Estimates, from a fitted model

For each compound: ML-estimated bulk modulus [gigapascals]; ML-estimated highest Γ-point phonon frequency [cm⁻¹]; ML-estimated thermal conductivity k [W/(m K)]; ML-estimated mean atomic volume [Å³ per atom]
PdRu | 240 219 84 14.10
CeAlCoMn | 90 354 6.7 17.41
ErNbSe4 | 55 270 1.45 24.1
Fe(SH)2 | 26 2401 3.55 14.52
BrH4As4O6P | 20 2353 1.52 14.95
Sc8Mn3Si3Ge6 | 110 387 2.55 17.21
Sr2Y2SnPF11 | 59 569 1.00 15.15
CsInSi2O6 | 77 1070 2.85 14.66
POs3 | 330 405 13.3 13.51
Zr0.97Te0.2Se1.8 | 38 254 3.24 25.6
orthorhombic Ta0.02Nb0.98B (Cmcm) | 260 643 83 11.37
ZnNiAs | 110 227 21.7 14.65
BaNdO2I | 52 505 1.91 24.2
K3BrO | 22 266 1.40 28.0
Sr0.05Ca0.96Sn1.01Fe0.01Si0.98O5 | 120 987 3.33 12.23
CaGd2O4 | 110 620 1.95 14.41
MgH | 43 931 71 12.07
Cr5GeHg3O16 | 73 904 1.94 13.93
As2Se4Sn | 37 237 0.85 24.5
AgBO8Si3 | 80 1347 1.86 11.93
CaBaMgTeO6 | 130 768 2.85 12.77
rhombohedral Ba3Gd4O9 (R3) | 100 614 1.50 17.49
Ti2MnZn0.96Ba0.04O6 | 170 730 2.68 10.75
BeSc2Se4 | 69 453 2.53 22.1
LaTa2Ru2 | 140 250 15.6 19.46
hexagonal NiFe4O7 (P6_3/m) | 200 679 8.0 10.21
rhombohedral GdAl6In4 (R-3m) | 65 305 25.7 21.1
NaEuFe4As4 | 56 303 2.22 17.85
Nb7Te12 | 48 264 2.38 25.4
K0.27Na1.73MgC2O6 | 65 1472 2.55 10.91
BeZnO2 | 170 811 19.8 9.20
DyTlCl3 | 27 249 0.83 28.7